Zn₁₆P₈BrCl₇ [P312, #149] / ML-r2SCAN+rVV10 / effective hole mass: 1.14 m0
cementite-type Pd₃P, (111) face / ML-DFT-r2SCAN / γ_surf: 1.33 J/m^2
Rh₃Se₈ contact to InP(110) / ML-r2SCAN with HSE06 band edges (remark: this method failed a lab check) / electron barrier height: 0.36 eV
interface between largely disordered MoTl and HfO₂, interfacial oxygen 7 nm⁻² / ML-DFT-r2SCAN (remark: a learned potential made the glass; this method failed a lab check) / WF_eff: 4.78 eV